# Neural-network predictions for real and hypothetical materials (not calculations)

- barium strontium yttrium sulfide (BaSrY2S6) (C2/c): ML-r2SCANh optical permittivity ε_opt 4.73
- Na2UGaGeO7 (P2_1/m): ML-DFT-r2SCAN optical permittivity ε_opt 3.52
- AgTaWO6 (R3): ML-DFT-r2SCAN ε_∞ (r2SCAN) 5.80
- Bi2(SeO3)3 (P2_1/c): ML-DFT-HSE06 optical permittivity ε_opt 4.02
- Zn2Sb2O7 (Pbca): ML-DFT-r2SCAN ε_∞ (r2SCAN) 4.17
- paraelectric Sn2P2S6: ML-DFT-HSE06 optical permittivity ε_opt 6.91
- Eu3BiF12 (Pm-3m): ML-DFT-HSE06 optical permittivity ε_opt 2.44
- AcGeBO5 (P3_1): ML-DFT-HSE06 optical permittivity ε_opt 3.21
- CsB3H8 (Cmcm): ML-DFT-HSE06 optical permittivity ε_opt 2.42
- strontium ruthenium selenide (Sr2Ru3Se8) (R3): ML-r2SCAN and HSE06 optical permittivity ε_opt 11.3
- manganese vanadium fluoride (MnV2F12) (P2_1): ML-r2SCAN+U and HSE06 optical permittivity ε_opt 2.66
- Mg2ZrO4 (P4322): ML-DFT-HSE06 optical permittivity ε_opt 3.29
- Na2SiSe3 (Pnma): ML-DFT-HSE06 optical permittivity ε_opt 4.44
- Tb4N2Se3 (C2/m): ML-DFT-r2SCAN ε_∞ (r2SCAN) 6.49
- thallium vanadium tin oxide (Tl3V7Sn4O26) (Cm): ML-r2SCAN+U and HSE06 optical permittivity ε_opt 3.95
- titanium cobalt manganese oxide (Ti2CoMnO6) (P2_1/c): ML-DFT-HSE06 optical permittivity ε_opt 5.50
- Ga2Ni2Hg2Te4Se3 (P-1): ML-HSE06+D3 optical permittivity ε_opt 10.2
- MgCu2S2 (I41/amd): ML-DFT-HSE06 optical permittivity ε_opt 5.58
- GaBO3 (R-3c): ML-DFT-r2SCAN ε_∞ (r2SCAN) 3.44
- Zr3Nb4InS12F11 (Cc): ML-DFT-r2SCAN ε_∞ (r2SCAN) 4.71
- lanthanum molybdenum oxide (La3MoO6) (C2/m): ML-DFT-HSE06 optical permittivity ε_opt 4.55
- Cd3Te2S (P31m): ML-DFT-HSE06 optical permittivity ε_opt 6.49
- Na3TlH6 (P21/c): ML-DFT-HSE06 optical permittivity ε_opt 3.61
- TaNSe (Pmmn): ML-DFT-HSE06 optical permittivity ε_opt 10.5
- Ag3TaS2Se2 (Cmm2): ML-DFT-HSE06 optical permittivity ε_opt 4.56
- Mg8ScTa4Rh3O24 (R3): ML-PBEsol+U optical permittivity ε_opt 5.38
- FrAgPS3 (C2/m): ML-r2SCAN and r2SCAN+rVV10 optical permittivity ε_opt 4.48
- magnesium zinc beryllium selenide (MgZnBe2Se4) (Pc): ML-DFT-r2SCAN ε_∞ (r2SCAN) 5.39
- BaAl2SiSe6 (P1): ML-HSE06, on the structure from r2SCANh HSE06 electronic dielectric constant 5.38
- barium magnesium molybdenum oxide (BaMgMoO5) (P2_12_12_1): ML-HSE06, on the structure from r2SCAN optical permittivity ε_opt 3.50
- AuSiS3 (P-31m): ML-r2SCAN and r2SCAN+rVV10 optical permittivity ε_opt 10.3
- copper cadmium aluminum telluride (CuCd2AlTe4) (I-42m): ML-HSE06, on the structure from r2SCAN HSE06 electronic dielectric constant 7.41